Estimated by a model fitted to DFT

| Formula | Case | Functional | Remark | (2-/3-) thermodynamic transition level above the valence band edge [eV] |
|---|---|---|---|---|
| monoclinic HfO2 | indium-for-hafnium substitution complexed with an iron-for-hafnium substitution | ML-predicted hybrid DFT (HSE06) | shallow levels aren't counted | 3.63 |